# Output of a DFT surrogate

Compound  Method  Free energy of segregation to grain boundaries [eV]
Pd alloyed with Hg (T = 500 K)  ML-DFT-r2SCAN  -0.25
Ni alloyed with I (T = 900 K)  ML-DFT-r2SCAN  -1.30